Estimated by a model fitted to DFT

According to surrogate r2SCAN+rVV10, CaCN₂ (011̄2) on top of RuSb₂ (110) has an interface separation energy of 0.5 J/m².

At the surrogate r2SCAN+rVV10 level, A15 W (111) on top of YNi₂ (100) shows an interface separation energy of 4.4 J/m².

According to surrogate r2SCAN+rVV10, Os (0001) on top of ErMg (111) has an interface separation energy of 3.6 J/m².

According to surrogate r2SCAN+rVV10, Mo₃Si (110) on top of Zr₃Te (110) has an interface separation energy of 4.6 J/m².